Machine-learning estimates, not calculations

Q: What does ML-predicted r2SCAN give for Mn atom at an interstitial site in charge state +3 in AlN (wurtzite)?
A: The hopping barrier for long-range diffusion is 2.19 eV.

Q: What does ML-predicted HSE06 give for arsenic migration by the vacancy mechanism in SiC (P63mc) (4H, on Si's site, paired with a vacancy of Si, charge 0)?
A: The energy barrier for diffusion (excluding formation) is 5.17 eV.

Task: estimate the ML-HSE06 result for Pt atom at an interstitial site [+2] in C (Fd-3m) (diamond-cubic).
Answer: migration barrier 3.5 eV

Task: estimate the ML-estimated r2SCAN result for As on interstitial sites in the +1 charge state in monoclinic HfO2.
Answer: long-range migration barrier 2.57 eV

Task: estimate the estimated HSE06 result for interstitial La atoms, q = +3 in ZnTe (zinc-blende).
Answer: diffusion barrier 1.31 eV

Q: What does ML-estimated r2SCAN give for the Ti interstitial carrying total charge +4 in ZrO2 (P42/nmc) (tetragonal)?
A: The migration enthalpy is 2.43 eV.

Task: estimate the ML-r2SCAN result for the +2 state of interstitial Cr atoms in wurtzite BeO.
Answer: migration energy 1.88 eV